| Compound | Symmetry | Method | Plasma frequency [eV] |
|---|---|---|---|
| Sr6Ag2ON | P21/c | ML-r2SCAN+rVV10 | 2.09 |
| IrInSc<sub>2</sub>O<sub>8</sub> | Cmmm, #65 | ML-r2SCAN | 0.87 |